In NdCu1.06As1.6Sb0.4 (P4/nmm) the ML-estimated lattice constant c is 11.74 Å at room temperature.

Caption: Ag₃NbO₃.₈₇Se₀.₁₃ unit cell. ML-estimated thermal conductivity: 1.1 W/(m K).

ML-estimated energy of formation of SrMg₂Ag₃As₃ is -0.53 eV/atom at RT.

The ML-estimated work function of CuBi(AsSe3)2 is on the order of 5.11 eV.

Per our discussion, Ir₀.₆₅Rh₀.₃₅ has an ML-estimated linear thermal expansion coefficient of 6.2 10⁻⁶/K.

The ML-estimated lowest direct gap exhibited by Hf₂TeN₂ is 1.8 eV.

<!-- Mg₀.₀₅₆Ti₀.₀₀₄₅Hf₀.₀₅₁₅Al₀.₈₈₈N ML-estimated elastic constant C33: 300 GPa -->

Short answer: ML-estimated band gap of Rb₄MnAs₂S₈ is 1.9 eV.